Neural-network predictions:

Calculations on Al2O3-SiO2-B2O3 glass (molar ratio 70.8:23:6.2) with ML-r²SCAN+rVV10 (remark: a learned potential made the glass) yield a volumetric mass density of 3.0 g/cm³. With ML-r²SCAN+rVV10, we obtain for a (100)-oriented CuVScCs2Te4Se surface in No. 2 an ionization potential (IP) of 3.8 eV. With ML-r²SCAN with hybrid band edges, we obtain for the a-Sr0.8P0.2O1.8N0.2/ML MoS2 interface (remark: a learned potential made the glass; this method failed a lab check) a ΔE_c (Sr0.8P0.2O1.8N0.2 relative to MoS2) of 3.3 eV. Calculations on amorphous Ge10Te76Sb14 with ML-r²SCAN+rVV10 (remark: a learned potential made the glass) yield a per-atom formation energy of 0.1 eV atom⁻¹. With ML-HSE06+SOC, we obtain for the junction between AlAs and In0.0625Al0.875Ga0.0625As, pseudomorphic on GaAs(001) (remark: this method failed a lab check) a band offset VBM(AlAs) − VBM(In0.0625Al0.875Ga0.0625As) of -0.1 eV. Calculations on Fm-3m Pb(110) on I41/amd HfSiO4(101) with ML-r²SCAN+rVV10 (remark: this method failed a lab check) yield a W_sep of 0.8 J m-2. Calculations on ordered Rb0.125K0.375Cs0.5Cl in No. 166 with ML-r²SCAN+rVV10 yield a m_h* of 4 m0. With ML-r²SCAN+rVV10 with HSE06 band edges, we obtain for the SiO2(10-10) (P3_221)/Sb2Te3(0001) (R-3m) interface a band offset VBM(SiO2) − VBM(Sb2Te3) of -4.0 eV. With ML-r²SCAN+rVV10 with HSE06 band edges, we obtain for P4/mmm CoPt(101) on Pmc21 AlGaN2(010) [wurtzite (10-10)] (remark: this method failed a lab check) an n-type SBH of 2.3 eV. Calculations on two-layer GaGeTe with ML-r²SCAN+rVV10 (remark: this method failed a lab check) yield a work of separation W_sep of 0.25 J m-2. With ML-HSE, we obtain for C substituting for As (CAs) in SnRa4As4 in No. 4 (remark: further charges may be stable) an acceptor level (-1/0) above E_v of 0.7 eV. Calculations on Pt(111) (Fm-3m) deposited on V3AlC2(0001) (P6_3/mmc) with ML-r²SCAN+rVV10 (remark: this method failed a lab check) yield a W_sep of 6.1 J m-2. Calculations on Ca2SbI in R-3m with ML-r²SCAN+rVV10 (remark: without LO-TO splitting) yield an ω_max(Γ) of 212 cm^-1. Calculations on GaRuPt2 in No. 139 with ML-r²SCAN yield a formation energy from the elements of -0.3 eV atom⁻¹. Calculations on SnO2-Al2O3-SiO2 glass (molar ratio 74.6:13:12.4) with ML-r²SCAN+rVV10 (remark: a learned potential made the glass) yield a per-atom formation energy of -2.1 eV atom⁻¹. Calculations on SiO2-ZnO glass (molar ratio 87:13) with ML-r²SCAN (remark: a learned potential made the glass) yield a DC dielectric constant of 4.4. Calculations on Si0.79Nb0.11Y0.1O1.18N0.55 glass with ML-r²SCAN+rVV10 (remark: a learned potential made the glass) yield a per-atom formation energy of -2.4 eV atom⁻¹. Calculations on P6/mmm YCu5(10-10) on Pbam Bi2Al4O9(100) with ML-r²SCAN+rVV10 with HSE06 band edges (remark: this method failed a lab check) yield an n-type SBH of 0.6 eV. With an ML model of a learned potential, we obtain for amorphous Sc59Si41 oxynitride with 39% N a volumetric mass density of 3.5 g/cm³. Calculations on the GdInO3(11-20) (P6_3cm)/ZnS(110) (F-43m) interface with ML-r²SCAN+rVV10 with HSE06 band edges (remark: 4f levels left out) yield a band offset VBM(GdInO3) − VBM(ZnS) of -1.3 eV. With ML-r²SCAN+U, we obtain for Ni2K2Cl3F3 in No. 14 (remark: without LO-TO splitting) an ω_max(Γ) of 435 cm^-1. Calculations on Hf2Ga3 deposited on InGaAs2(001) with ML-r²SCAN with HSE06 band edges (remark: this method failed a lab check) yield an n-type SBH of -0.1 eV. Calculations on HfO2-ZrO2-MgO glass (molar ratio 81:14:5) with ML-r²SCAN with HSE06's shift (remark: a learned potential made the glass; this method failed a lab check) yield an estimated E_Tauc of 5.4 eV. Calculations on a Ca self-interstitial (Ca_i) in Be2CaN2 in No. 140 with ML-HSE (remark: further charges may be stable) yield a donor level (0/+1) above E_v of 3.3 eV.